crystal, space group, case, method, remark, result
V12GaGe3, Pmmm, "Ga and V on each other's sites, charge: 0", ML-DFT-r2SCAN, -, defect formation energy E_form of a closely spaced antisite pair 0.2 eV
VGe2 (vanadium digermanide), P6222, (10-11) face, ML-DFT-r2SCAN, -, work function φ 4.5 eV
Ba2Sb2O7, P-1, -, ML-DFT-r2SCAN, -, bulk modulus B 60 GPa
HgCdSe2 (11-20) surface, R3m, -, ML-r²SCAN+rVV10, -, ionization potential 5.7 eV
ScIn3 (0001) surface, R-3m, -, ML-DFT-r2SCAN, -, surface energy γ 0.7 J/m²
cadmium in nickel at 550 K, -, -, ML-DFT-r2SCAN, -, ΔG_seg at grain boundaries -0.7 eV
Tc3As18Cl6F8, P3221, -, ML-G0W0 with spin-orbit coupling, -, estimated electronic band gap 2.0 eV
cubic Li2Se(110) on tetragonal CuAlS2(110), -, -, ML-r²SCAN+rVV10 with HSE06 band edges, -, valence band discontinuity ΔE_v (positive if higher in Li2Se) -0.6 eV
Mg2NbN3, C2/c, N interstitial, ML-DFT-HSE06, further charges may be stable, (+/0) defect level above the top of the valence band 0.7 eV
N-terminated Ta2N(11−21) (ε-Fe2N type)/Pt(001) interface, -, -, ML-r²SCAN+rVV10, this method failed a lab check, ideal work of separation 3.5 J/m²
NbTeF2, P21/m, -, ML-r²SCAN+rVV10, -, shear elastic modulus 21 GPa
KCu2NbS4, Ama2, "Cu migration by the interstitial mechanism, charge: 1, path: the easiest", ML-r²SCAN on a learned potential's paths, -, migration barrier 0.3 eV
Cr2Ge3 (103) surface, I4/mmm, -, ML-DFT-r2SCAN, -, work function φ 4.4 eV
GaAsP (P fraction 0.1875)/In0.375Al0.5Ga0.125As heterojunction on GaAs(001), -, -, ML-HSE06 + SOC, this method failed a lab check, valence band discontinuity ΔE_v (positive if higher in GaAs0.8125P0.1875) 0.1 eV
Be4GeSi, Cmmm, "neutral Be vacancy, Be-rich conditions", ML-DFT-r2SCAN, -, defect formation enthalpy ΔH_f -0.2 eV
ZrWMoO8 (zirconium tungsten molybdate), R3, -, ML-DFT-r2SCAN, -, formation energy from the elements -2.6 eV per atom